Within ML-r2SCAN+U, Ni5Nb(PO4)6 (space group R3) is found to have a bulk modulus of 112 GPa.
Within ML-r2SCAN+U, Na2Si3O5 (space group P63cm) is found to have a bulk modulus of 75 GPa.
Na3GeTeSe2 (space group P21/c) was studied in ML-r2SCAN+rVV10, where its bulk modulus equals 23.5 GPa.
Within ML-r²SCAN, La2ScAl3Ni11 (space group Immm) is found to have a bulk modulus of 133 GPa.
Ba2Sn2IrAu4 (space group Pbcm) was studied in ML-r²SCAN, where its bulk modulus equals 70 GPa.
ZnSiP2 (space group P-1) was studied in ML-r²SCAN, where its bulk modulus equals 88 GPa.
Cu2Rh3Zn (space group Cmmm) was studied in ML-r²SCAN, where its bulk modulus equals 204 GPa.
Within ML-r2SCAN+rVV10, CoAgGeAs (space group Pmn21) is found to have a bulk modulus of 113 GPa.